Learned estimates of DFT results for possibly hypothetical materials (not first-principles results):

1. rhombohedral Mo₃WC₄(011̄8) surface in R3̄m, rhombohedral: ML-RPBE DFT-RPBE adsorption energy E_ads of H -0.45 eV
2. monoclinic Na₇Pd₅(101̄) surface in C2/m, monoclinic: ML-RPBE DFT-RPBE adsorption energy E_ads of O -0.02 eV
3. orthorhombic As₅Sn₅Se₄S(101) surface in Pnma, orthorhombic: an ML model of the study of adsorption in HSE06+D4 (starting from r2SCAN's structures) Cl* adsorption energy ΔE_ads (hybrid DFT, HSE06+D4) -0.64 eV
4. orthorhombic Ca₃Zn₄Si₄(105) surface in Immm, orthorhombic: ML-RPBE DFT-RPBE adsorption energy E_ads of H -0.36 eV
5. MgGa3GeP5 in I-42d, (101) surface: an ML model of the study of adsorption in HSE06 (starting from r2SCAN's structures) HSE06 adsorption energy of CO -0.61 eV
6. CaYNiSe3 in Cmcm, (001) surface: ML-r²SCAN *CO adsorption energy ΔE from r2SCAN -1.06 eV
7. LaNdZr2O7 in Imma, (101) surface: an ML model of the study of adsorption in HSE06 (starting from r2SCAN's structures) HSE06 adsorption energy of H₂O -1.10 eV
8. hexagonal SRh₃B(101̄0) surface in P6̄2m, hexagonal: ML-RPBE RPBE-calculated adsorption energy E_ads for CO -1.62 eV
9. cubic VTi₃N₄(210) surface in Pm3̄m, cubic: ML-r²SCAN *H₂O adsorption energy ΔE from r2SCAN -0.87 eV
10. rhombohedral Pd₂Ir₅Sn₂Bi₄Te₂(0001) surface in R3̄m, rhombohedral: ML-RPBE DFT-RPBE adsorption energy E_ads of O 1.83 eV
11. orthorhombic Co₄Cu₃Te₅(101) surface in Immm, orthorhombic: ML-r²SCAN *CO adsorption energy ΔE from r2SCAN -1.30 eV
12. LiBiMo2O8 in Pna21, (010) surface: an ML model of the study of adsorption in HSE06+D4 (starting from r2SCAN's structures) F* adsorption energy ΔE_ads (hybrid DFT, HSE06+D4) 1.86 eV
13. hexagonal Tm₂Cu₃Si(112̄0) surface in P6₃/mmc, hexagonal: an ML model of the study of adsorption in HSE06+D4 (starting from r2SCAN's structures) N* adsorption energy ΔE_ads (hybrid DFT, HSE06+D4) -1.94 eV
14. tetragonal LaPaO₄(101) surface in I4₁/amd, tetragonal: ML-RPBE DFT-RPBE adsorption energy E_ads of H 0.70 eV
15. triclinic Ho₈Lu₂₁Cd₇(11̄0) surface in P1̄, triclinic: ML-RPBE DFT-RPBE adsorption energy E_ads of H -0.96 eV
16. monoclinic Sc₂MgO₅(102̄) surface in P2₁/c, monoclinic: an ML model of the study of adsorption in HSE06+D4 (starting from r2SCAN+rVV10's structures) O* adsorption energy ΔE_ads (hybrid DFT, HSE06+D4) 2.47 eV